Machine-learning estimates, not calculations

* Fm-3m Al(111) on F-43m CuCl(111)A: estimated r2SCAN+rVV10 (remark: this method failed a lab check: work of separation) work of separation 0.46 J/m²
* Fm-3m HfO2(111) on P63/m Ba4Ta2O9(0001): estimated r2SCAN+rVV10 work of separation 0.4 J/m²
* hexagonal Mo2GaC(0001)/InSe(0001) (P63/mmc) interface: estimated r2SCAN+rVV10 (remark: this method failed a lab check: work of separation) work of separation 1.78 J/m²
* hexagonal MnAs(10-10)/hexagonal Tc(10-11) interface: estimated r2SCAN+rVV10 work of separation 3.1 J/m²